# Neural-network predictions for real and hypothetical materials (not first-principles results)

With ML-DD-r²SCANH with spin-orbit coupling, we obtain for monoclinic Sc₅AgBa₁₀N₁₂ (space group No. 12) a predicted band gap of 2.0 eV.
Calculations on triclinic PdK₄P₂S₈ (space group No. 2) with ML-r2SCAN yield an electron effective mass of 3 electron masses.
With ML-r²SCAN with HSE06 band edges, we obtain for Cl on O's site in Sn7GeO16 (space group Immm) (in the growth that favours it most) (remark: further charges may be stable) a formation energy with Fermi level in mid gap of 1.1 eV.
With ML-r2SCAN, we obtain for hexagonal Ni₃C (space group No. 182) a phonon-limited resistivity at 300 K of 20 μΩ cm.
With ML-HSE06, we obtain for an Ag-site vacancy in hexagonal AgLa₃GeO₇ (space group No. 173) (remark: further charges may be stable) a transition level above valence band (+1/0) of 0.7 eV.
Calculations on rhombohedral ZnCsP₃O₉ (space group No. 146) with ML-r2SCAN yield an electronic permittivity by r2SCAN of 2.5.
Calculations on Mg2CaIn (space group P4/mmm) with ML-PBEsol yield a phonon-limited resistivity at 300 K of 11 μΩ cm.
Calculations on Nb₃Au/AlGaN₂(0001̄) with ML-r2SCAN yield an interface energy of 0.6 J/m².
With ML-r²SCAN+rVV10, we obtain for non-crystalline Si₀.₇₂Zr₀.₁₉Al₀.₀₅Sr₀.₀₄O₁.₉₃₅ (remark: a learned potential made the glass) a formation energy of -3.1 eV/atom.
Calculations on an amorphous SiO₂–HfO₂ dielectric stack incorporating a layer of Lu–Y–O with cation fractions of 75% Lu and 25% Y with ML-r2SCAN (remark: a learned potential made the glass; this method failed a lab check; the HfO2 is largely crystalline) yield a threshold shift of -0.27 V.
With ML-r2SCAN, we obtain for non-crystalline Sn₀.₂₂In₀.₁₃Se₀.₆₅ (remark: a learned potential made the glass) a static dielectric constant of 19.
Calculations on orthorhombic SiGaS₃ (space group No. 36) with ML-r²SCAN+rVV10 (remark: without LO-TO splitting) yield a highest zone-center phonon of 532 cm⁻¹.